1. In0.125Al0.625Ga0.25As/AlAs1−xPx (x = 0.3125) heterostructure grown on GaAs0.25P0.75(110): ML-HSE06 + SOC (remark: this method failed a lab check) hole barrier from the first layer into the second 0.52 eV
2. Sr3Cu2Al7 (R-3m), Al and Cu on each other's sites, charge: 0: ML-DFT-r2SCAN energy to exchange two nearby atoms 0.40 eV
3. ScAu (Pmm2), neutral scandium vacancy (VSc), Sc-rich chemical potentials: ML-DFT-r2SCAN formation energy 2.38 eV
4. sodium tantalate/silver antimonate heterostructure grown on Sr0.5Pb0.5HfO3(001): an ML model of a dielectric-dependent hybrid + SOC (remark: this method failed a lab check) electron barrier from the first layer into the second -2.26 eV
5. Mg2Cr4SnSb (P4/mmm): ML-r²SCAN, quasi-harmonic to first order mean linear thermal expansion at 300 K by r2SCAN 17.5 10⁻⁶/K
6. Zr5Nb2V (Pbam): ML-DFT-r2SCAN formation energy 0.08 eV/atom
7. Sc5BSe4 (I4/m): ML-DFT-r2SCAN bulk modulus 86 GPa
8. InGa2As3 (Cc), temperature: 300 K: ML-DFT-r2SCAN isotopically pure lattice thermal conductivity 17.3 W/(m K)
9. Zn3InLuO6 (11-23) surface (R3m): an ML model of the study of adsorption in HSE06 (starting from r²SCAN's structures) adsorption energy of CO by HSE06 -0.77 eV
10. Ni2Ge on Si(001), with segregated O: ML-DFT-r2SCAN interface energy -0.30 J/m²
11. Si18Te68Se14 glass (at.%): ML-r²SCAN+D3 (remark: a learned potential made the glass) predicted gap without tail states 1.17 eV
12. In0.25Ga0.75As0.625P0.375/AlAs on GaAs(001): ML-HSE06 + SOC (remark: this method failed a lab check) hole barrier from the first layer into the second 0.46 eV
13. Sc4Pt2Au (R-3m): ML-DFT-r2SCAN plasma frequency 3.45 eV
14. ordered CdTe0.8Se0.2 (102) surface (I-4): ML-r²SCAN+rVV10 surface energy 0.39 J/m2
15. CsPaH2Br8 (P21): ML-r²SCAN+rVV10 formation energy -1.25 eV/atom
16. Ge4Mo15Rh2 (Pmc21): ML-DFT-r2SCAN predicted band gap 0.00 eV
17. As2Se3 (arsenic triselenide) (P21/c), fluorine at the selenium position (FSe), at the chemical potential limit most favorable to the defect: ML-r²SCAN+rVV10 with HSE06 band edges (remark: further charges may be stable) formation energy with Fermi level in mid gap 1.14 eV
18. Mg0.7Si0.25Sr0.05O0.86N0.26 glass: ML-DFT-r2SCAN (remark: a learned potential made the glass) predicted gap with tail states 2.85 eV
19. niobium disulfide contact to 1L-MoSSe (S side down): ML-r²SCAN+rVV10 unrelaxed work of separation 0.34 J/m²
20. TbRe2SiC (Cmcm): ML-DFT-r2SCAN phonon-limited resistivity at 300 K 48 μΩ cm
21. Bi24ScSb7S48 (P1): ML-r²SCAN+rVV10 formation energy -0.44 eV/atom
22. Ga30In14Se56 glass (at.%): ML-r²SCAN with HSE06's shift (remark: a learned potential made the glass; this method failed a lab check) predicted Tauc gap 1.51 eV
23. Sc2SiBr2 (R-3m): ML-r²SCAN+D4 shear modulus 16.7 GPa
24. Li2La3Ta3Zn4 (P3): ML-DFT-r2SCAN plasma frequency 2.22 eV